Surrogate-model predictions for possibly hypothetical materials (not first-principles results):

When Immm V3B4(110) on I-42m Cu2ZnSiTe4(110), fit 3 is calculated with ML-r2SCAN+rVV10 (remark: this method failed a lab check), the work of separation (WoS) is 1.67 J/m^2.

We ran ML-r2SCAN on calcium dioxide (CaO2) (P21/c) and found that its electronic contribution to the dielectric constant from r2SCAN is 3.14.